Estimates, from a fitted model

For each compound: ML-estimated lattice part of the thermal conductivity [W/(m K)]; ML-estimated formation enthalpy [eV atom⁻¹]; ML-estimated polycrystalline bulk modulus [gigapascals]
TiTeS is 3.72 -1.13 34.3
Ta₀.₈₁Ni₀.₈Rh₀.₂Sb is 2.64 -0.36 136
ZnCe₃Rb₁₁Br₂₂ is 0.446 -2.04 14.6
Na3AuBr6 is 0.422 -1.13 16.0
Y₂Ge₂P₂Os₂Pt is 3.32 -0.89 171
SrSCu (P63/mmc) is 3.34 -1.33 62
Zn₄SmSb₁₂ is 1.21 -0.23 51
AgAlSiS4 is 2.07 -0.90 44.1
Mg₂LaP₂ is 6.2 -1.14 62
SiBiSe₃ is 1.28 -0.44 36.9
NiNb₄Se₈ is 3.99 -0.93 78
SnInS₃ is 1.55 -0.60 35.1
Bi0.9Sb1.1Te3 (R-3m) is 1.10 -0.14 38.7
ScSbAu is 3.63 -0.76 87
InLiGeS₄ is 3.64 -0.84 32.2
TaRhSn is 11.3 -0.51 167
Cu0.01Bi2Te2.63Se0.37 is 0.81 -0.18 36.8
SrSe₀.₉₈S₀.₀₂ is 9.1 -2.35 47.4
HgSb₂S₄ is 0.66 -0.27 24.9
GaGeTe3 is 1.37 -0.27 35.1
Mg₂YbSi₂ is 4.37 -0.44 64
Sc₀.₂₂₅Pr₀.₆₇₅Fe₄Sb₁₂ is 1.19 -0.21 90
BiSr₄PO is 1.31 -1.67 48.1
PtEu₃Sb₅ is 1.11 -0.97 49.4
Tb₂BaS₄ is 2.40 -2.43 65
Cd₄Li₂SiSe₂S₅ is 2.87 -0.95 49.0
Ag₆ZnGeTe₄Se₂ is 0.300 -0.22 41.1
Al0.912Co0.686Ni0.294Ge0.108 is 8.9 -0.55 168
GaNa₃SbP₃ is 1.34 -0.43 31.2
AgAs₁.₆Ge₀.₄La is 1.70 -0.87 74
Cd₆Zn₂SrP₆ is 2.03 -0.41 64